Estimates, from a fitted model

For each compound: ML-estimated thermal conductivity [W m⁻¹ K⁻¹]; ML-estimated ΔH_f [eV atom⁻¹]; ML-estimated melting point [K]
Bi2SeTe: 0.62, -0.25, 870
Cd2Sn: 37.8, -0.01, 520
Mg2Ge0.9Si0.1: 4.26, -0.35, 1300
Cd0.76Sr0.24F2: 1.59, -2.86, 1300
TlHTe: 0.93, -0.09, 530
Tl2NiSe2 (Ibam): 1.49, -0.33, 880
TaSe1.3Te0.7: 5.0, -0.74, 1500
Be0.92Zn0.08O (P63mc): 36.8, -3.03, 2000